Formula & Space group & Method & Hole mass [m_e] \\
\hline
KGeClO6 & Pm, No. 6 & ML-r2SCAN & 7 \\
Tl2Cd5Te8 & I-4m2, No. 119 & ML-r2SCAN+rVV10 & 0.6 \\
Sr2HfSi3O10 & C2/c, No. 15 & ML-r2SCAN & 6 \\
GdO2 & Pnma, No. 62 & ML-r2SCAN & 1.8 \\
Cs2LiH3 & Cmcm, No. 63 & ML-r2SCAN+rVV10 & 1.8 \\
Ca2Pb2Mg2WTeO12 & P1 & ML-r2SCAN+rVV10 & 2.6 \\
CaTi3V5O16 & P1 & ML-r2SCAN+U & 6 \\
BaSiSnO5 & C2/c & ML-r2SCAN & 3.2 \\
RbNa2YI6 & R3, No. 146 & ML-r2SCAN+rVV10 & 5 \\
La5YO8(NO3)2 & P-1, No. 2 & ML-r2SCAN & 5 \\
SrFe4O7 & P-31c, No. 163 & ML-r2SCAN+U & 2.3 \\
C8H4Br6 & C2/c, No. 15 & ML-r2SCAN+rVV10 & 4 \\